# Surrogate-model predictions (not first-principles results)

1. tetragonal Al3CF3 (I-42m, no. 121): ML-r²SCAN+rVV10 highest plasma frequency 3.81 eV
2. monoclinic Mo2As3 (C2/m, no. 12): ML-r2SCAN highest plasma frequency 2.60 eV
3. orthorhombic BaLu2Ge2 (Cmcm, no. 63): ML-r2SCAN highest plasma frequency 2.22 eV
4. tetragonal LaYCu2As4 (P4mm, no. 99): ML-r2SCAN highest plasma frequency 6.22 eV
5. hexagonal Hf3V2Cr5Ga3C5 (P-6m2, no. 187): ML-r2SCAN highest plasma frequency 2.07 eV
6. monoclinic MoRh5 (C2/m, no. 12): ML-r2SCAN highest plasma frequency 5.97 eV
7. orthorhombic TiV6Al (Amm2, no. 38): ML-r2SCAN highest plasma frequency 2.61 eV
8. monoclinic Y6InGe2Se3 (C2/m, no. 12): ML-r²SCAN+rVV10 highest plasma frequency 2.60 eV
9. tetragonal Ca2MgPt3Ga4 (P-4m2, no. 115): ML-r2SCAN highest plasma frequency 5.55 eV
10. trigonal Ta2Cu4Si2Os (P3, no. 143): ML-r2SCAN highest plasma frequency 2.57 eV
11. La2PtMg3Ga4 (P-4m2): ML-r2SCAN highest plasma frequency 4.33 eV
12. orthorhombic CrSnRuRh (Pmmm, no. 47): ML-r2SCAN highest plasma frequency 3.74 eV
13. trigonal Ba2CuTaS6 (P-3m1, no. 164): ML-r2SCAN highest plasma frequency 1.65 eV
14. hexagonal SmMg10Ti9In3Ga7 (P-62m, no. 189): ML-r2SCAN highest plasma frequency 2.31 eV
15. hexagonal VSiGe (P63/mmc, no. 194): ML-r2SCAN highest plasma frequency 3.97 eV
16. rhombohedral Ca6ZrCoAg2N2 (R3m, no. 160): ML-r2SCAN highest plasma frequency 2.36 eV